Machine-learning estimates, not calculations

hexagonal PtSb(10-11) with a L21 Co2FeAl(111) overlayer / surrogate r2SCAN+rVV10 / ideal work of separation (W_sep): 3.27 J/m2
tetragonal VNi3(001) with a cubic ThN(100) overlayer / surrogate r2SCAN+rVV10 / ideal work of separation (W_sep): 3.53 J/m2
rhombohedral B(01-12) with a bcc Li(100) overlayer / surrogate r2SCAN+rVV10 (remark: this method failed a lab check: work of separation) / ideal work of separation (W_sep): 3.45 J/m2
Fm-3m Pd(111) on I4/mcm Fe2B(101) / surrogate r2SCAN+rVV10 / ideal work of separation (W_sep): 3.94 J/m2
P6/mmm MgB2(10-10) on Pm-3n Mo3Si(111) / surrogate r2SCAN+rVV10 / ideal work of separation (W_sep): 6.01 J/m2
Cu(111) on a LaOCl(001) substrate / surrogate r2SCAN+rVV10 (remark: this method failed a lab check: a work of adhesion's change between two substrates) / separation work: 0.5 J/m2
Pnma IrSi(101) on Fm-3m YH2(111) / surrogate r2SCAN+rVV10 / ideal work of separation (W_sep): 2.35 J/m2
C2/m TiO(201) on F-43m GaSb(110) / surrogate r2SCAN+rVV10 (remark: this method failed a lab check: work of separation) / ideal work of separation (W_sep): 1.43 J/m2